{"compound": "GeO2", "space_group": "P42/mnm", "system": "(100) surface plane, from the bulk band edges", "method": "ML-DFT-r2SCAN", "ionization energy [eV]": 8.76}